Predictions of a model fitted to DFT for known or invented materials.

Calculations on TlBa2NbO6 (I4/m, no. 87) with ML-GGA-PBEsol yield a static dielectric constant ε_0 of 48.2. Calculations on ordered Ca3Ta0.5Nb1.5WN7 (P21, no. 4) with ML-r²SCAN yield an effective mass of electrons of 1.08 m_0. Calculations on β-Al1.25In0.5Ga0.25O3/β-Al0.5Ga1.5O3 on β-Al0.25Ga1.75O3(010) with an ML model of a dielectric-dependent hybrid + SOC (remark: this method failed a lab check) yield a conduction band offset E_c(β-Al0.5Ga1.5O3) − E_c(β-Al1.25In0.5Ga0.25O3) of 0.12 eV. Calculations on RbPbLaCl6 (P-31c) with ML-HSE yield a predicted energy gap of 5.64 eV. With ML-r²SCAN, we obtain for the (0 1 0) face of InTiO (P-1, no. 2) a vacuum work function of 3.74 eV. Calculations on Ba3Ir2O9 (R-3c, no. 167) with ML-r²SCAN yield an effective mass of electrons of 8.4 m_0. With ML-r²SCAN, we obtain for the (10-11) face of Zr2Th2GaB6 (P-6m2, no. 187) a vacuum work function of 3.27 eV. Calculations on S and Se on each other's sites in Sc6Y3Se2S (C2/m) (charge: 0) with ML-r²SCAN yield an energy cost of swapping two nearby atoms of 0.42 eV. With ML-r2SCAN+rVV10, we obtain for amorphous 79.5SiO₂-16.3Al₂O₃-4.2Y₂O₃ (mol%) (remark: a learned potential made the glass) a ΔE_form of -3.07 eV/atom. With ML-r2SCAN+rVV10, we obtain for the 1L PdSe2/PdBi2 interface a work of adhesion W_adh for rigid separation of 0.44 J/m². Calculations on the MoSi2/Cd2SeTe(001) interface with ML-r²SCAN yield an interfacial energy per unit area (γ_int) of 1.93 J/m². With ML-r²SCAN, we obtain for In2SnTe (I-42d) a direction-averaged phonon thermal conductivity of the isotopically pure crystal at 300 K from the Boltzmann transport equation with r2SCAN of 4.2 W m-1 K-1. With ML-r2SCAN+U, we obtain for TlW3Cl9 (P-4, no. 81) an effective mass of a hole (m*_h) of 10.5 m_0. Calculations on the tetragonal AgInS2(110)/monoclinic BiScO3(010) heterojunction with ML-r2SCAN+rVV10 with HSE06 band edges yield a valence band offset E_v(AgInS2) − E_v(BiScO3) of 1.38 eV. Calculations on amorphous Mo72Zn28 oxide with ML-r²SCAN (remark: a learned potential made the glass) yield a DC dielectric constant of 12.2. Calculations on the InAlAs (50% In)/Hg0.25Zn0.375Cd0.1875Mg0.1875Se heterojunction, coherently strained to (001)-oriented GaP0.375Sb0.625 with ML-HSE06 + SOC (remark: this method failed a lab check) yield a conduction band offset E_c(Hg0.25Zn0.375Cd0.1875Mg0.1875Se) − E_c(In0.5Al0.5As) of -0.52 eV.